Estimates from a network trained on simulations for real and hypothetical materials (not simulated directly)

[ML-hybrid DFT (HSE06)] TlHoSe2 [R-3m]: electronic permittivity = 7.24
[ML-DFT (r2SCAN)] Ho2Zn2Cd2HgTe4S4 [#14]: electronic permittivity = 7.57
[ML-r²SCAN+U and HSE06] AcPuScMo2O12 [#163]: electronic permittivity = 3.74
[ML-DFT (r2SCAN)] C3H4KN9O3 [#2]: electronic permittivity by r2SCAN = 2.70
[ML-hybrid DFT (HSE06)] CsU2(PO4)3 [P21/c]: electronic permittivity = 2.93
[ML-DFT (r2SCAN)] RbV5Mo3O22 [P21/c]: electronic permittivity = 4.64
[ML-hybrid DFT (HSE06)] CsAsO3 [#148]: electronic permittivity = 2.97
[ML-DFT (r2SCAN)] CuAlTeSe [#24]: electronic permittivity = 7.85
[ML-DFT (r2SCAN)] K4Na2Mn3S6O3 [#15]: electronic permittivity = 4.75
[ML-HSE06, on the structure from r²SCAN+U] AgFeO(SeO3) [#61]: electronic permittivity = 4.50
[ML-DFT (r2SCAN)] TiCdB5SbO12 [#15]: electronic permittivity = 3.58
[ML-hybrid DFT (HSE06)] Mn4O(PO4)2 [#144]: electronic permittivity = 3.05
[ML-r²SCAN and r²SCAN+rVV10] Mg3Te2S [#156]: electronic permittivity = 4.70
[ML-DFT (r2SCAN)] hafnium(IV) selenite [#14]: electronic permittivity = 3.45
[ML-hybrid DFT (HSE06)] C2H9FeNO7P2 [P-1]: electronic permittivity = 2.60
[ML-DFT (r2SCAN)] SrBeGeO(BO3)2 [#146]: electronic permittivity = 2.71